Ba2Mg4Co3Ge6O21 (P21) by ML-r2SCAN+U → average electron effective mass 0.42 m0
β-(Al0.125Ga0.875)2O3/β-Ga2O3 grown on β-Al1.25In0.5Ga0.25O3(010) by an ML model of a dielectric-dependent hybrid with spin–orbit coupling (remark: this method failed a lab check) → barrier height for electrons going from β-Al0.25Ga1.75O3 to β-Ga2O3 -0.23 eV
amorphous Ga78La8Ta8Hf6 oxide by ML-r2SCAN+rVV10 (remark: a learned potential made the glass) → per-atom formation energy -2.38 eV/atom
Sc3TaN4 (P3m1) by ML-r²SCAN → ρ(300 K) 40.0 μΩ·cm